Estimates, from a fitted model

Columns: ML-estimated lattice constant c [Å]; ML-estimated polycrystalline bulk modulus [GPa]; ML-estimated heat of formation [eV/atom]; ML-estimated atomic volume [Å³]; ML-estimated Young's modulus [GPa]
Pd5 Rb1 (P6/mmm): 4.00 110 -0.03 18.51 114
R-3 CaSn(GaO3)2: 13.7 120 -2.4 12.60 151
P63/mmc BaSn2.2In0.8: 8.4 36 -0.52 31.7 48.0
B2 Na1 Ni1 (P4/mmm): 8.3 90 -0.17 12.09 140
Cs1 H6 La3 S2 Se14 (R-3m): 13.9 23 -0.8 23.2 29.6
B8 Gd1 Pd3 (R-3m): 9.6 200 -0.40 10.09 260
Sn1 Ti1 Y1 (P6₃mc): 7.4 75 -0.64 23.5 108
K1 Mg4 P3 (R-3m): 16.1 41 -0.8 23.1 62
Co1 Cr6 Tl6 (P6/mmm): 4.74 70 0.19 18.67 85
P-3m1 Zr0.83Sn0.2Se2: 9.3 38 -1.3 25.2 54
I4/m Sr2CuTe0.37Mo0.63O6: 8.5 130 -2.3 12.47 144
I4/mmm EuAl₀.₉₄Ga₃.₀₆: 11.2 58 -0.48 20.7 85
O1 P1 V1 Y1 (P4/nmm): 9.4 130 -2.3 14.72 168
C1 Cu2 Nd1 Ni2 (I4/mmm): 10.0 140 -0.23 13.54 138
I4/mmm TlPd₂.₃Cd₀.₇: 8.7 120 -0.36 17.07 102
F9 K1 Ni2 Sr2 (R-3m): 15.9 64 -3.2 13.84 81